Estimates from a network trained on simulations (not simulated directly):

Within ML-r²SCAN, a neutral O vacancy in Cs3NiO3 (Pbca) (O-rich) is found to have a defect formation energy of 2.52 eV.
Within ML-r²SCAN, a neutral In monovacancy (V_In) in hexagonal Ni₅In₁₂Zr₁₅Ca₄ (P6₃/mcm, #193) (indium-rich environment) is found to have a defect formation energy of 2.65 eV.
Within ML-r²SCAN, a neutral O monovacancy (V_O) in monoclinic Ca₁₀SbO₂₄P₅F₂ (Pm, #6) (oxygen-rich environment) is found to have a defect formation energy of 2.91 eV.
Within ML-r²SCAN, a neutral Ti monovacancy (V_Ti) in triclinic Ni₂GaMnTi (P1, #1) (titanium-rich environment) is found to have a defect formation energy of 1.92 eV.